A fitted model's guesses for materials that may not exist (not first-principles results).

ZnIn2SnSb4 (space group I-42m) by ML-DFT (r2SCAN) → electron band mass 0.050 m₀
MgReN3 (space group Fmmm), (011) face, from the bulk band edges by ML-hybrid DFT (HSE06) → E_vac − E_VBM 6.16 eV